Q: What does ML-DD-r2SCANH with spin-orbit coupling give for LiAuGd2Cl6 [R-3]?
A: The estimated bandgap energy is 5.1 eV.

Q: What does ML-HSE06 give for La4H10S4MoO2 [Cc]?
A: The estimated bandgap energy is 1.7 eV.

Q: What does ML-HSE06 give for AgSc2O2(PO4) [C2/c]?
A: The estimated bandgap energy is 4.4 eV.

Task: estimate the ML-HSE06 result for MgSiAsP [Cc].
Answer: estimated bandgap energy 1.9 eV

Task: estimate the ML-HSE06 result for AlHf3N5 [P63/mmc].
Answer: estimated bandgap energy 1.3 eV

Task: estimate the ML-HSE06 result for SrMo(VTi4)2 [R3m].
Answer: estimated bandgap energy 0.0 eV

Task: estimate the ML-HSE06 result for Y8Sc4Te10Se5 [P-31m].
Answer: estimated bandgap energy 0.0 eV

Task: estimate the ML-HSE06 result for Ba2Sr4STc5O18 [I4/mmm].
Answer: estimated bandgap energy 0.0 eV

Task: estimate the ML-HSE06 result for MgZn2Be2Te5 [Pc].
Answer: estimated bandgap energy 2.9 eV

Task: estimate the ML-HSE06 result for Sc4Sn3O12 [P63/mcm].
Answer: estimated bandgap energy 4.2 eV

Q: What does ML-HSE06 give for Ge15H24N2O4 [P1]?
A: The estimated bandgap energy is 3.3 eV.

Task: estimate the ML-HSE06 result for Ge12H18CdN10O10P2 [P-1].
Answer: estimated bandgap energy 3.7 eV